| crystal | space group | case | method | remark | transition level above valence band (+1/0) [eV] |
|---|---|---|---|---|---|
| Bi4Nb2O11 | P-1 | Nb on Bi's site | ML-HSE06 | further charges may be stable | 3.27 |
| MgTiO3 | R-3 | Ta on Ti's site | ML-HSE06 | further charges may be stable | 4.45 |
| MoCu$_{2}$O$_{4}$ | Fddd | $\mathrm{H_{i}}$ center | ML-r²SCAN with HSE06 band edges | further charges may be stable | 0.97 |
| loellingite iron diarsenide | - | $\mathrm{Se_{As}}$ center | ML-r²SCAN with HSE06 band edges | further charges may be stable | 1.05 |
| AlSiP | P3m1 | $\mathrm{S_{P}}$ center | ML-HSE06 | further charges may be stable | 1.63 |
| AgInSe2 | I-42d | Sr on Ag's site | ML-r²SCAN+rVV10 with HSE06 band edges | further charges may be stable | 0.90 |
| Ca$_{2}$C$_{2}$Te | R$\bar{3}$c | $\mathrm{Cl_{Te}}$ center | ML-r²SCAN with HSE06 band edges | further charges may be stable | 1.98 |
| RhAsSe | P213 | P on Se's site | ML-HSE06 | further charges may be stable | 0.10 |
| Zn$_{2}$SiS$_{2}$ | P3m1 | $\mathrm{Si_{S}}$ center | ML-DD-RSH-CAM | further charges may be stable | 0.45 |
| CaSbF$_{5}$ | C2/c | $\mathrm{Vac_{F}}$ center | ML-r²SCAN with HSE06 band edges | further charges may be stable | 3.76 |
| CdCu$_{2}$GeTe$_{2}$Se$_{2}$ | Fmm2 | $\mathrm{Co_{Cu}}$ center | ML-r²SCAN+rVV10 with HSE06 band edges | further charges may be stable | 0.41 |
| BiKO$_{2}$ | R$\bar{3}$m | $\mathrm{Ca_{K}}$ center | ML-r²SCAN with HSE06 band edges | further charges may be stable | 2.49 |